| Formula | Functional | VBO (TiO<sub>2</sub> relative to SrHfO<sub>3</sub>) [eV] |
|---|---|---|
| I41/amd TiO2(112) on Pnma SrHfO3(010) | ML-r2SCAN+rVV10 with HSE06 band edges | -0.46 |